Estimates for ideal, clean interfaces

Formula, Method, Remark, Work of separation [J/m²]
C2/m CuAl(001) on F-43m ZnTe(100), ML-r2SCAN+rVV10, this method failed a lab check: work of separation, 1.27
Fm-3m KBr(100)/I4/mmm BaO2(001) junction, ML-r2SCAN+rVV10, -, 0.32
Pm-3n Mo3Si(100)/I4/mcm BaTe2(101) junction, ML-r2SCAN+rVV10, this method failed a lab check: work of separation, 2.32
P2_1/c BaO2H2(001)/C2/c BiO2(111) junction, ML-r2SCAN+rVV10, -, 1.35
Mg(0001) on Li2SiO3(100) (lithium metasilicate structure), ML-r2SCAN+rVV10, this method failed a lab check: a work of adhesion's change between two substrates, 0.46
Pm-3m LaPd3(100) on Cmcm ZrGe2(001), ML-r2SCAN+rVV10, -, 3.09
Cd(0001) on HfN(001) (rock salt structure), ML-r2SCAN+rVV10, "this method has passed no lab check, and failed one on pairs that react", 1.62
Cmcm VB(010)/I4/m Ti4O5(101) junction, ML-r2SCAN+rVV10, -, 4.08
P6_3/mmc Pr(0001)/P4_2/mnm MoO2(001) junction, ML-r2SCAN+rVV10, -, 2.99
P4_32_12 Y2Ge2O7(001)/I4/mmm SrO2(001) junction, ML-r2SCAN+rVV10, -, 0.77
Sc(0001) on YPO4(100) (zircon structure), ML-r2SCAN+rVV10, this method failed a lab check: a work of adhesion's change between two substrates, 1.46
Fm-3m Al(110)/C2/c NdB3O6(10-1) junction, ML-r2SCAN+rVV10, this method failed a lab check: work of separation, 0.68
Fm-3m Ir2P(110)/R3c BiAlO3(11-20) junction, ML-r2SCAN+rVV10, this method failed a lab check: work of separation, 1.76
Pm-3m ScAl3(111)/Fm-3m Pd(111) junction, ML-r2SCAN+rVV10, -, 4.41
Fm-3m ZrN(100)/Im-3m Ta(111) junction, ML-r2SCAN+rVV10, -, 3.25
CaWO4(001) with a Pt(001) overlayer, ML-r2SCAN+rVV10, this method failed a lab check: a work of adhesion's change between two substrates, 0.76
I41/amd NbBO4(100) on I4/mmm Sr2TiO4(110), ML-r2SCAN+rVV10, -, 1.84
Fd-3m Bi2Ir2O7(111)/Pm-3n Nb3Sn(111) junction, ML-r2SCAN+rVV10, -, 3.81
I-4 Ti3Ge(110)/Pm-3m YAg(111) junction, ML-r2SCAN+rVV10, -, 2.36
Pm-3m YMg(111) on Pnma BaCl2(001), ML-r2SCAN+rVV10, this method failed a lab check: work of separation, 0.83
Fm-3m NaBr(100) on F-43m AlP(100), ML-r2SCAN+rVV10, -, 0.4
P-43m Cu3TaTe4(110)/P2_1/c As2Se3(010) junction, ML-r2SCAN+rVV10, -, 0.4
Pm-3m TbHg(110)/R-3c LaAlO3(10-14) junction, ML-r2SCAN+rVV10, this method failed a lab check: work of separation, 1.93
C2/m TaSb2(001)/P6_3mc MoN(11-20) junction, ML-r2SCAN+rVV10, -, 3.97